Learned estimates of DFT results for possibly hypothetical materials

crystal; symmetry; method; remark; predicted SOC-corrected minimum direct gap [eV]
K2Al2Sb3; P21/c; ML-HSE06; -; 1.41
Li8SiSn2Ge3Se12; C2; ML-r2SCAN; -; 1.72
KY5Te8; I-4, No. 82; ML-r²SCAN+rVV10; -; 1.20
HgHfTeSe6; Cc, No. 9; ML-r2SCAN; -; 0.88
HoBi2O4Br; P4/mmm, No. 123; ML-r2SCAN; 4f levels left out; 2.04
Li5Se2Cl; P4/ncc, No. 130; ML-HSE06; -; 4.03
SbAsCl2O2; P2/c, No. 13; ML-r2SCAN; -; 3.86
Th(SiO3)2; C222_1, No. 20; ML-r2SCAN; -; 5.62
AgTlCdS2; C2/m, No. 12; ML-r²SCAN+rVV10; -; 1.28
Fr2Pt3Se4; Fmmm, No. 69; ML-r²SCAN+rVV10; -; 1.48
ReI3; P2_1/m, No. 11; ML-HSE06; -; 1.29
Pd4Si3O12; I-43d, No. 220; ML-GW (G0W0@r²SCAN); -; 2.11